Estimates, from a fitted model

Columns: ML-estimated bandgap [electron volts]; ML-estimated total thermal conductivity [W/(cm K)]
Li1.84Na0.16MnS2O8 6.16 0.0191
Ni2CdSnO4 1.73 0.0319
Cu8.1Tl0.9Fe9S16 0.48 0.066
Al5La4Te13 1.20 0.0078
InMn0.003Zn0.003Se (R3m) 1.35 0.062
Rb2NaEuCl6 3.05 0.0116
Sn3P4 0.87 0.051
AgLaGeS4 2.85 0.0081
KTl(MoS4)2 1.82 0.0114
Na2IrReO6 (P2_1/c) 0.90 0.0399
InHg4As1.54Br4.46 2.10 0.00337
Li0.05Na0.95CoO2 (R-3m) 1.84 0.102
In0.01Ga0.99Te (C2/m) 1.65 0.068
Sn0.98Zn0.02O2 3.85 0.64
Ca0.46Cu0.54MgC2O6 (R-3) 3.28 0.0436
BeGeP2 1.83 0.56
Sr0.99Al0.01O 5.75 0.076
Ag3EuSb3S7 1.45 0.00417
Rb3P 0.87 0.0076
K2SnSe3 (Pnma) 2.19 0.0084
Sr2AsSbSe5 1.31 0.0057
Rb6LaI9Cl6 2.18 0.00423
NaNb0.23V0.77O3 2.94 0.0192
Cd0.88Ga0.12O 2.56 0.0425